Estimates from a network trained on simulations

## FeRh2Te4 in C2/m
ML-r2SCAN+rVV10 results
elastic tensor component C33: 117 GPa

## SrY3Co8P8 in P4/mmm
ML-r²SCAN results
elastic tensor component C33: 144 GPa